The following values are all machine-learning estimates of the named functional's results, rather than calculations or measurements. Some random noise has been added.

For a system consisting of lithium in an interstitial position adjacent to a substitutional manganese dopant in diamond-cubic germanium, the ML-HSE06 binding energy (positive if they attract) (between neutral defects) is about 1.6 eV.
We report the ML-r²SCAN+rVV10 film-substrate work of separation (including relaxation, with the impurity remaining on the surface where it is more stable) for Re(0001) bonded to molybdenum disilicide-structured MoSi$_2$(001) with F at 4.2 atoms per nm² in between (remark: this method has passed no lab check, and failed one on pairs that react) as 2.09 J m⁻².
The entry for the (S_O–Br_O) defect complex in cassiterite (tin dioxide) records the ML-HSE06 Eb (positive = bound) for neutral defects as -0.1 eV.
Checked the ML-r²SCAN+rVV10 impurity-modified work of separation for Ga(010) on molybdenum disilicide-structured WSi$_2$(101) with a sheet density of 4.9e14 C atoms per cm² where the two meet (remark: this method has passed no lab check, and failed one on pairs that react) and got 2.2 J m⁻².
With the ML-HSE06 functional, the binding energy (positive if they attract) (between neutral defects) for a nearest-neighbor Co_Si–N_i pair in zinc-blende SiGe (F-43m, long-range-ordered alloy) works out to 1.54 eV.
